Output of a DFT surrogate for possibly hypothetical materials (not simulated directly):

At the ML-r²SCAN+rVV10 level, the TaSe2I2 bilayer (remark: this method failed a lab check) shows a work of separation W_sep of 0.233 J/m^2.
At the ML-r²SCAN+rVV10 level, the TaNiTe5 bilayer (remark: this method failed a lab check) shows a work of separation W_sep of 0.347 J/m^2.
According to ML-r²SCAN+rVV10, the CoGa2S4 bilayer (remark: this method failed a lab check) has a work of separation W_sep of 0.285 J/m^2.
According to ML-r²SCAN+rVV10, the IrPCl bilayer (remark: this method failed a lab check) has a work of separation W_sep of 0.319 J/m^2.
According to ML-r²SCAN+rVV10, the Nb2BiTe2 bilayer (remark: this method failed a lab check) has a work of separation W_sep of 0.392 J/m^2.
At the ML-r²SCAN+rVV10 level, bilayer MgCu3Cl2(OH)6 (remark: this method failed a lab check) shows a work of separation W_sep of 0.740 J/m^2.
According to ML-r²SCAN+rVV10, bilayer Au2S (remark: this method failed a lab check) has a work of separation W_sep of 0.357 J/m^2.
According to ML-r²SCAN+rVV10, the Pd5AlBr2 bilayer (remark: this method failed a lab check) has a work of separation W_sep of 0.383 J/m^2.
According to ML-r²SCAN+rVV10, the SnSb2Te4 bilayer (remark: this method failed a lab check) has a work of separation W_sep of 0.326 J/m^2.
At the ML-r²SCAN+rVV10 level, the Sr2CuO2Br2 bilayer (remark: this method failed a lab check) shows a work of separation W_sep of 0.297 J/m^2.
At the ML-r²SCAN+rVV10 level, bilayer RhTeCl (remark: this method failed a lab check) shows a work of separation W_sep of 0.290 J/m^2.
At the ML-r²SCAN+rVV10 level, the AcTe2S bilayer (remark: this method failed a lab check) shows a work of separation W_sep of 0.367 J/m^2.
At the ML-r²SCAN+rVV10 level, bilayer ZrMoS4 (remark: this method failed a lab check) shows a work of separation W_sep of 0.320 J/m^2.
According to ML-r²SCAN+rVV10, bilayer Zr2SiAsTe2 (remark: this method failed a lab check) has a work of separation W_sep of 0.412 J/m^2.
According to ML-r²SCAN+rVV10, the NbTe2 bilayer (remark: this method failed a lab check) has a work of separation W_sep of 0.452 J/m^2.
According to ML-r²SCAN+rVV10, the NbOBr2 bilayer (remark: this method failed a lab check) has a work of separation W_sep of 0.226 J/m^2.
According to ML-r²SCAN+rVV10, the WSe2 bilayer (remark: this method failed a lab check) has a work of separation W_sep of 0.350 J/m^2.
According to ML-r²SCAN+rVV10, the ScSe2 bilayer (remark: this method failed a lab check) has a work of separation W_sep of 0.339 J/m^2.
At the ML-r²SCAN+rVV10 level, bilayer Nb2CuSe4 (remark: this method failed a lab check) shows a work of separation W_sep of 0.402 J/m^2.
According to ML-r²SCAN+rVV10, the InOBr bilayer (remark: this method failed a lab check) has a work of separation W_sep of 0.214 J/m^2.
At the ML-r²SCAN+rVV10 level, the Ti2AsTe2 bilayer (remark: this method failed a lab check) shows a work of separation W_sep of 0.371 J/m^2.
At the ML-r²SCAN+rVV10 level, the MnS bilayer (remark: this method failed a lab check) shows a work of separation W_sep of 0.381 J/m^2.
At the ML-r²SCAN+rVV10 level, the Sb2Te2S bilayer (remark: this method failed a lab check) shows a work of separation W_sep of 0.309 J/m^2.
According to ML-r²SCAN+rVV10, the Nb2NiS6 bilayer (remark: this method failed a lab check) has a work of separation W_sep of 0.340 J/m^2.
At the ML-r²SCAN+rVV10 level, the LaHBr2 bilayer (remark: this method failed a lab check) shows a work of separation W_sep of 0.212 J/m^2.
According to ML-r²SCAN+rVV10, the CrAsS4 bilayer (remark: this method failed a lab check) has a work of separation W_sep of 0.263 J/m^2.
At the ML-r²SCAN+rVV10 level, the Ta2P bilayer (remark: this method failed a lab check) shows a work of separation W_sep of 0.465 J/m^2.
At the ML-r²SCAN+rVV10 level, the HfTe2 bilayer (remark: this method failed a lab check) shows a work of separation W_sep of 0.310 J/m^2.
According to ML-r²SCAN+rVV10, the VBi2 bilayer (remark: this method failed a lab check) has a work of separation W_sep of 0.397 J/m^2.
At the ML-r²SCAN+rVV10 level, bilayer PtSe (remark: this method failed a lab check) shows a work of separation W_sep of 0.582 J/m^2.
According to ML-r²SCAN+rVV10, the Ti5As2Te4 bilayer (remark: this method failed a lab check) has a work of separation W_sep of 0.378 J/m^2.